Surrogate-model predictions for materials that may not exist (not simulated directly).

ML-DFT-r2SCAN run on Al2Ba5Rh [Pbam] finished: ħω_p = 1.68 eV
ML-RPBE run on BaS3Ti [P63/mmc], (10-13) surface finished: surface energy σ = 0.22 J/m2
ML-r2SCAN+rVV10 with HSE06 band edges run on P21/m Nb2Se3(10-1) on Pnma SnS(100) (remark: this method failed a lab check) finished: n-type Schottky barrier height = 1.00 eV
an ML model of the study of a defect (r2SCAN+rVV10, against HSE06's band edges) run on C6H12O [Pc], vanadium at the C position (remark: further charges may be stable) finished: defect formation energy at mid-gap under the most favorable growth conditions = 5.09 eV